# ML estimates for possibly hypothetical materials

| Compound | Space group | Case | Theory | Work function [eV] |
|---|---|---|---|---|
| orthorhombic intermetallic GdNb (010) | No. 63 | - | ML-r2SCAN | 2.97 |
| tetragonal Mn$_2$FeRh$_4$Se (manganese iron rhodium selenide) | No. 123 | (001) surface plane | ML-r2SCAN | 4.65 |
| orthorhombic CrTe$_8$ (chromium telluride) | No. 69 | (012) surface plane | ML-r2SCAN+rVV10 | 4.82 |
| hexagonal V$_{10}$SiSn$_7$ (11-22) | No. 193 | - | ML-r2SCAN | 4.32 |